Machine-learning estimates for materials that may not exist (not calculations):

Heusler Co2MnSn(100)/tetragonal Cu2HgSiTe4(001) junction / ML-r2SCAN+rVV10 (remark: this method failed a lab check) / ideal work of separation: 2.27 J/m^2
La2AgSn8 (space group No. 123) / ML-r²SCAN / predicted bandgap energy: 0.00 eV
orthorhombic NiGe(101)/tetragonal LaOCl(001) interface / ML-r2SCAN+rVV10 with HSE06 band edges (remark: this method failed a lab check) / Schottky barrier to the conduction band: 1.94 eV
amorphous Si0.77Sr0.14Mg0.09OxNy (N/(N+O) = 0.12) / ML-r²SCAN (remark: a learned potential made the glass) / energy of formation per atom: -2.73 eV atom⁻¹
(100) PdIrP surface (space group No. 129) / ML-r²SCAN / surface energy per unit area: 1.58 J/m^2
(010) BaLaGe3 surface (space group No. 63) / ML-BEEF-vdW, on RPBE's structures / BEEF-vdW adsorption energy of OH: -1.43 eV
(210) Sc3C4 surface (space group No. 83) / ML-r²SCAN / surface energy per unit area: 1.44 J/m^2
AlCoF5 (space group Immm) / ML-r2SCAN+U / predicted bandgap energy: 4.03 eV
body-centered tetragonal In(101)/tetragonal MgH2(110) interface, fit 3 / ML-r2SCAN+rVV10 with HSE06 band edges (remark: this method failed a lab check) / Schottky barrier to the conduction band: 1.52 eV
P63/m Si3N4(0001) on Pnma CaTiO3(010), fit 4 / ML-r2SCAN+rVV10 (remark: this method failed a lab check) / ideal work of separation: 2.73 J/m^2
PdSn4/Ga2AsP(001) interface / ML-r2SCAN with HSE06 band edges (remark: this method failed a lab check) / Schottky barrier to the conduction band: 1.16 eV
Tl(0001) on HfSiO4(100) (zircon structure) / ML-r2SCAN+rVV10 with HSE06 band edges / Schottky barrier to the conduction band: 2.10 eV